Surrogate-model predictions

fluorite-type nickel disilicide (111) on monoclinic Hf2Te (001)
functional: estimated r2SCAN+rVV10
work of separation: 1.45 J/m²

hexagonal boron nitride (0001) on monoclinic hafnium triselenide (001)
functional: estimated r2SCAN+rVV10
work of separation: 0.3 J/m²

bcc tantalum (100) on fcc aluminum (111)
functional: estimated r2SCAN+rVV10
work of separation: 3.87 J/m²

cubic zinc selenide (100) on Ruddlesden-Popper Ca3Ti2O7 (100)
functional: estimated r2SCAN+rVV10
work of separation: 1.13 J/m²